These calculated values have been blurred a little, so none is exact.

The value we adopt for the approximate HSE06 E_seg (from bulk Si) of F in an interfacial interstitial site of the Si0.75Ge0.25/Si(001) heterostructure (1.69×10¹⁴ atoms/cm²) (remark: the alloy is an ordered stand-in) is 0.0 eV.
Within the approximate HSE06 approximation, the E_seg (relative to bulk GaAs) for C in place of As at the interface of In0.25Ga0.75As on GaAs(001) (1.56×10¹⁴ per cm²) takes the value about -0.1 eV.
Based on approximate HSE06, the E_seg (relative to bulk Si0.75Ge0.25) for substitutional B on Ge or Si sites at the Si/Si0.75Ge0.25(001) heterointerface (1.66×10¹⁴ atoms/cm²) (remark: the alloy is an ordered stand-in) is estimated at 0.0 eV.
For the E_seg (from bulk Ge) for Be replacing Ge or Si at the interface between Ge and the Si(001) substrate (1.69×10¹⁴ atoms/cm²), the approximate HSE06 value is about 0.24 eV.
The table lists the approximate r2SCAN E_seg (relative to bulk In0.5Ga0.5As) for interstitial Cu at the In0.5Ga0.5As/InP(001) interface (1.43×10¹⁴ atoms/cm²) as about 0.1 eV.
Modelling the Sc-for-Ga or Sc-for-In substitution at the heterointerface of In0.25Ga0.75As on (001)-oriented GaAs (1.56×10¹⁴ atoms/cm²) with approximate HSE06, one finds that the E_seg (relative to bulk In0.25Ga0.75As) is 0.05 eV.
For interstitial Li at the Ge/Si0.25Ge0.75(001) interface (1.59×10¹⁴ atoms/cm²) (remark: the alloy is an ordered stand-in), the E_seg (relative to bulk Si0.25Ge0.75) expected from approximate HSE06 is about -0.02 eV.
The predicted E_seg (relative to bulk GaN) for Sb replacing N at the interface between AlN and the GaN(0001) substrate (0.71×10¹⁴ atoms/cm²), using approximate r2SCAN, is 0.00 eV.
